To the reader: each result here is what a machine-learned model estimates the named functional would give, not a calculation or measurement. Some random noise has been added.

Within the estimated r2SCAN+rVV10 approximation, the relaxed work of separation (impurity left on the energetically preferred surface) for the In(101)/tungsten carbide-type TaN(10-10) interface after the addition of F at a dose of 8.9e14 cm^-2 (remark: this method has passed no lab check, and failed one on pairs that react) takes the value about 0.90 J/m2.
The estimated r2SCAN prediction for the relaxed separation work of the Pt(111)/pseudobrookite-type Ta3N5(110) boundary decorated with a sheet density of 1.2e15 O atoms per cm² (remark: not checked against measurements) is about 0.9 J/m².
The entry for Au(111) bonded to rock salt-type TiN(110) with a sheet density of 5.9e14 Cl atoms per cm² in between (remark: this method has passed no lab check, and failed one on pairs that react) records the estimated r2SCAN+rVV10 relaxed separation work as about 0.2 J/m2.
For a system consisting of Hf-ended SrHfO3(010) (orthorhombic perovskite structure) coated with Ni(111), with 13.0 C atoms per square nanometre at the boundary (remark: this method failed a lab check: a work of adhesion's change between two substrates), the estimated r2SCAN+rVV10 work of adhesion (energy per area to part the interface into relaxed surfaces, leaving the impurity where the energy is lower) is 0.9 J/m².
The value we adopt for the estimated r2SCAN+rVV10 interfacial work of separation of Au(001) on Sc2O3(110) (bixbyite structure) with F at 0.88 monolayer coverage where the two meet (remark: this method failed a lab check: a work of adhesion's change between two substrates) is about 1.9 J/m2.
Estimated r2SCAN+rVV10 separation energy per unit area (after relaxation, impurity kept on the side that minimizes the energy) for CoAl(110)/rock salt-type MgO(001) with Cl impurities at 3.8e14 cm⁻² between film and substrate (remark: this method failed a lab check: a work of adhesion's change between two substrates): 0.38 J/m².
For the relaxed separation work for the Nb(110)/Ru-ended caesium chloride-type RuSi(111) boundary decorated with Cl at a dose of 2.6e14 cm^-2 (remark: not checked against measurements), the estimated r2SCAN value is about 2.2 J/m2.
If estimated r2SCAN is used for W(110) on Ta-ended tungsten carbide-type TaN(0001) with 1.2e15 atoms/cm² of Cl where the two meet (remark: not checked against measurements), the resulting work of separation (relaxed separated slabs minus the joined interface, per unit area, with the impurity on its preferred side) is 1.2 J/m2.
The work of separation that estimated r2SCAN assigns to the Ag(111)-on-β-YF3-type YF3(001) interface carrying 11.5 atoms/nm² of Cl (remark: not checked against measurements) is 0.42 J/m².
This section concerns a layer of Sb(0001) on a substrate of TiO2(110) (rutile structure) with 9.4e14 atoms/cm² of Al sandwiched between them (remark: not checked against measurements), whose relaxed separation work (lower of the values for leaving the impurity on the film or on the substrate) in estimated r2SCAN is about 0.81 J/m².
Going by estimated r2SCAN+rVV10, the relaxed separation energy per unit area for Au(001) on rock salt-type NaF(001) with O at a dose of 1.4e15 cm^-2 where the two meet (remark: this method failed a lab check: a work of adhesion's change between two substrates) should be about 0.2 J/m².
Entry for AgMg(110) on baddeleyite-type ZrO2(111) with Al at a coverage of 1/4 ML between them (remark: not checked against measurements): estimated r2SCAN relaxed work of separation (impurity left on the energetically preferred surface) = 1.0 J/m².
What does estimated r2SCAN+rVV10 give for the work of separation (relaxed separated slabs minus the joined interface, per unit area, with the impurity on its preferred side) of the Mo(110)/orthorhombic perovskite-type LaScO3(100) stack with 9.8 C atoms per square nanometre between the layers (remark: this method failed a lab check: a work of adhesion's change between two substrates)? 1.2 J/m2.
This section concerns Au(001) deposited over O at a dose of 7.2e14 cm^-2 on FeB-type TiSi(110) (remark: not checked against measurements), whose impurity-modified work of separation in estimated r2SCAN is 1.22 J/m2.
